Estimates for ideal, clean interfaces

estimated r²SCAN+rVV10 gives Cd(0001) on BN(110) (zinc blende structure) (remark: this method failed its lab check) an interfacial work of separation of 0.64 J m-2.